{"compound": "Te5Si", "space_group": "Cmmm, #65", "method": "ML-r2SCAN", "Drude plasma energy ħΩ_p [eV]": 5.17}
{"compound": "PtPdCoV2", "space_group": "P4/m, #83", "method": "ML-r2SCAN", "Drude plasma energy ħΩ_p [eV]": 2.96}
{"compound": "MgNiGeAs", "space_group": "R3m", "method": "ML-r2SCAN+rVV10", "Drude plasma energy ħΩ_p [eV]": 4.52}
{"compound": "GaVSi2", "space_group": "P4/nmm, #129", "method": "ML-r2SCAN", "Drude plasma energy ħΩ_p [eV]": 2.49}
{"compound": "IrSn2N3", "space_group": "Cc", "method": "ML-r2SCAN+rVV10", "Drude plasma energy ħΩ_p [eV]": 2.01}
{"compound": "Fe2SiN3", "space_group": "Cmc21, #36", "method": "ML-r2SCAN, from the Fermi surface", "mean plasma energy ħω_p [eV]": 0.95}
{"compound": "Sn2FeNiBe4", "space_group": "Amm2", "method": "ML-r2SCAN", "Drude plasma energy ħΩ_p [eV]": 3.10}
{"compound": "CrSb2O6", "space_group": "P42/mnm, #136", "method": "ML-r2SCAN+U", "Drude plasma energy ħΩ_p [eV]": 1.66}